Estimates, from a fitted model

ML-estimated formation enthalpy [eV/at.]:
Ge2S = -0.24
F12GeNa3Ta = -3.09
InAsS = -0.47
europium monosilicide (EuSi) = -0.72
gallium trihydride (GaH3) = 0.17
rhodium monophosphide (RhP) = -0.71
CuTa2Cl12 = -1.34
PtTcO3 = -1.15